| Formula | Space group | Method | Valence spin splitting [meV] |
|---|---|---|---|
| Rb3Hg2ZnCl9 | P-3m1, No. 164 | ML-r2SCAN+SOC | 0.0 |
| Sr2LiLuCu2SiS7 | C2/m | ML-r2SCAN+SOC | 0.0 |
| CdCl2 | Pnnm | ML-r2SCAN+SOC | 0.0 |
| Zn2Ga2Sb2Te5 | I-42m, No. 121 | ML-r2SCAN+SOC | 4.4 |
| CuAuSe4 | P21/m, No. 11 | ML-r2SCAN+SOC | 0.0 |
| KRb2CdH5 | I4/mcm | ML-r2SCAN+SOC | 0.0 |
| CsKAs2S4 | C2, No. 5 | ML-r2SCAN+SOC | 1.6 |
| NaHg(SCN)3 | P21/m, No. 11 | ML-r2SCAN+SOC | 0.0 |
| NaLi3Ga4Se6S2 | P21, No. 4 | ML-r2SCAN+SOC | 0.8 |
| B30H18O4 | P-1 | ML-r2SCAN+SOC | 0.0 |
| YInCdO4 | C2/m, No. 12 | ML-r2SCAN+SOC | 0.0 |
| BaAg2Se2 | P-3m1, No. 164 | ML-r2SCAN+SOC | 0.0 |